{"formula": "amorphous Sr55Al33Ta12 oxide", "xc": "an ML model of a learned potential", "density ρ [g/cm³]": 4.49}
{"formula": "glassy Mg0.66Si0.29Y0.05O1.092N0.149", "xc": "an ML model of a learned potential", "density ρ [g/cm³]": 3.01}
{"formula": "glassy Ge41Si6Sb8Se26S19", "xc": "an ML model of a learned potential", "density ρ [g/cm³]": 4.17}
{"formula": "glassy Mg0.96Al0.04O0.82N0.133", "xc": "an ML model of a learned potential", "density ρ [g/cm³]": 2.86}
{"formula": "glassy Ge23As35Te34Se8", "xc": "an ML model of a learned potential", "density ρ [g/cm³]": 4.98}
{"formula": "glassy As16Sb13Te71", "xc": "an ML model of a learned potential", "density ρ [g/cm³]": 5.83}
{"formula": "amorphous Al69Y17Si14 oxide", "xc": "an ML model of a learned potential", "density ρ [g/cm³]": 3.28}
{"formula": "glassy Ge50S50", "xc": "an ML model of a learned potential", "density ρ [g/cm³]": 3.61}
{"formula": "glassy 66.7SiO2·25.8Y2O3·7.5TiO2", "xc": "an ML model of a learned potential", "density ρ [g/cm³]": 3.58}
{"formula": "glassy 72.5Al2O3·16.5SiO2·6.4La2O3·4.6Sc2O3", "xc": "an ML model of a learned potential", "density ρ [g/cm³]": 3.25}
{"formula": "amorphous Ga43Al27Sc17Mg13 oxynitride with 13% N", "xc": "an ML model of a learned potential", "density ρ [g/cm³]": 3.74}
{"formula": "glassy Ga71Se29", "xc": "an ML model of a learned potential", "density ρ [g/cm³]": 4.71}